ML-DFT-r2SCAN predicts that the Pb–V antisite pair in BaO8PbV2 (P-3m1, no. 164) (charge: 0) has an energy required to interchange two atoms on nearby lattice sites of 2.91 eV. ML-DFT-r2SCAN gives the (010) surface of Na3LiLa2Mo4Se8 (P-1) an ionization potential (IP) of 3.23 eV. ML-r2SCAN and r2SCAN+rVV10 gives Tc2MoW9Se6S18 (C2/c) a static dielectric constant ε0 of 11.1. ML-DFT-r2SCAN predicts that RhIn on top of ZnO(10-10) has an interfacial energy of 1.14 J m-2. ML-r2SCAN+rVV10 with HSE06 band edges gives interstitial Sc in ScSb3Se6 (R-3m) (remark: further charges may be stable) a (0/+1) CTL above the VBM of 1.05 eV. ML-r2SCAN+rVV10 gives a-In0.48Si0.29Sn0.23O1.76 (remark: a learned potential made the glass) a density ρ of 5.51 g/cm³. ML-DFT-r2SCAN gives Pt4TeTl3Y2Zr2 (P-43m, no. 215) a formation energy per atom of -0.89 eV per atom. ML-DFT-r2SCAN gives CdHgLaSbZr28 (P4/mmm, no. 123) a Drude plasma frequency of 2.93 eV.